* Co-Si metallic glass (21 at.% Si, balance Co): ML-r2SCAN (remark: a learned potential made the glass; the modulus is about 15% above a fully relaxed glass's) Young's modulus E 171 GPa
* Co1 K1 Pb1 Rh1 Sr2 (P1): ML-r2SCAN estimated energy band gap 0.00 eV
* Ca5GeSe5S2 (P2/m), (001) surface: ML-r²SCAN+rVV10 ionisation energy 5.35 eV
* Ba3 In2 Zn4 (C2/m): ML-r2SCAN plasma frequency ωp 2.83 eV
* SiO2-Al2O3-ZrO2-B2O3 glass (16.6 mol% ZrO2, 11.2 mol% Al2O3 and 7.1 mol% B2O3, balance SiO2): ML-r²SCAN+rVV10 (remark: a learned potential made the glass) density (d) 2.69 g cm⁻³
* Ca1 O6 Os1 Ra1 (P312): ML-HSE06 ε(0) 15.3
* Au2 Ga4 Sc3 (C2/m): ML-r2SCAN estimated energy band gap 0.00 eV
* K1 O3 Ta1 (Pm3̄m), (210) facet: ML-r2SCAN γ_surf 1.14 J m-2
* a-Al₂₁.₂Hf₁₈O₄₆.₈N₁₄: ML-r²SCAN+rVV10 (remark: a learned potential made the glass) density (d) 6.71 g cm⁻³
* Br6 Cs2 Sn1 Sr1 (P2₁/c), (211) facet: ML-r²SCAN+rVV10 γ_surf 0.25 J m-2
* NiAuTe (P21/m), (110) surface: ML-r²SCAN+rVV10 vacuum work function 4.75 eV
* F4 K1 O16 Rb3 S4 Zn4 (C2/c), (130) facet, from the bulk band edges: ML-r2SCAN ionisation energy 6.96 eV
* Fd3̄m LiGa(110) on a Fm3̄m PbTe(100) substrate: ML-r²SCAN+rVV10 (remark: this method failed a lab check) work of separation W_sep 0.76 J m-2
* a-Sm₂O₃/1L MoS₂: ML-r²SCAN with hybrid band edges (remark: a learned potential made the glass; this method failed a lab check; 4f levels left out) CBO (insulator − the semiconductor) 3.21 eV
* Ca4 Te5 Tl2 (P3̄m1): ML-r2SCAN CBM effective mass 0.50 m₀
* film of V(110) on quartz-structured GeO₂(0001): ML-r²SCAN+rVV10 with HSE06 band edges φBn 0.80 eV
* Au(110)–1L SnSe interface: ML-r²SCAN+rVV10 with HSE06 band edges (remark: this method failed a lab check) φBn 0.79 eV
* VPdSn (F-43m), (110) surface: ML-r2SCAN vacuum work function 4.44 eV
* Cd1 Rb2 S4 Sn1 (I4̄2m), temperature: 300: ML-r²SCAN+rVV10 directionally averaged lattice thermal conductivity κl at room temperature for a monoisotopic composition (Peierls–Boltzmann equation, r2SCAN) 1.60 W m⁻¹ K⁻¹
* amorphous titanium silicon yttrium oxide (Ti₀.₃₉Si₀.₃₆Y₀.₂₅O₁.₈₇₅): ML-r2SCAN (remark: a learned potential made the glass) ΔEf -3.19 eV atom⁻¹
* P2₁2₁2₁ KAs(001)/Amm2 KNbO₃(100) heterojunction: ML-r²SCAN+rVV10 with HSE06 band edges VBO (film − the substrate) 3.11 eV
* junction between PbTiO₃ and KNbO₃ on Ca₀.₅Pb₀.₅Zr₀.₅Ge₀.₅O₃(001): an ML model of a dielectric-dependent hybrid + SOC (remark: this method failed a lab check) CBO (second layer − the first layer) -0.50 eV
* GaAs0.4375P0.5625/ZnSe on GaAs(001): ML-HSE06 + SOC (remark: this method failed a lab check) CBO (second layer − the first layer) -0.17 eV
* S9 W4 (R3̄), sulfur-site carbon: ML-HSE06 (remark: further charges may be stable) (+/0) level relative to the valence band maximum 0.21 eV
* Rb2GaHCl6 (I4/mmm): ML-r²SCAN+rVV10 estimated energy band gap 3.62 eV
* La12Mn3As6Rh2Au3O7 (P-4m2), Au and Mn on each other's sites, charge: 0: ML-r2SCAN energy required to interchange two atoms on nearby lattice sites 0.32 eV
* K3 Lu1 O8 Ta2 (P3̄m1), (0001) facet: ML-r2SCAN ionisation energy 6.32 eV
* Ba2LaYN8 (P3m1): ML-r²SCAN, quasi-harmonic to first order average linear CTE at room temperature (r2SCAN) 14.7 ppm/°C
* C10H8ClN3O4 (R-3c): ML-r²SCAN+rVV10 (remark: without LO-TO splitting) maximum zone-center phonon frequency (no LO-TO splitting) 3259 1/cm
* K12La3InP6Pd3O30 (P1): ML-r2SCAN estimated energy band gap 1.88 eV
* Al8 O19 Sr8 (Cm): ML-HSE06 (remark: without LO-TO splitting) maximum zone-center phonon frequency (no LO-TO splitting) 917 1/cm
* Ti(0001) on Nb2C(01−11) (anti-CdI2 structure): ML-r²SCAN+rVV10 (remark: this method failed a lab check) work of separation W_sep 4.54 J m-2